Properties predicted by machine learning for real and hypothetical materials.

When Pm-3m barium stannate (110) covered by Cmcm indium(I) bromide (010) is calculated with ML-r2SCAN+rVV10 with HSE06 band edges, the E<sub>v</sub>(InBr) - E<sub>v</sub>(BaSnO<sub>3</sub>) is 2.78 eV.